- CdHg₂Se₃ [Cc, monoclinic], (010) slab: ML-r2SCAN+rVV10 predicted surface electronic gap 0.00 eV
- Pd₃CSn [P3̄m1, trigonal]: ML-r2SCAN absorption cross section per particle volume (C_abs/V) for a small sphere immersed in water, 400 to 700 nm 18.8 μm²/μm³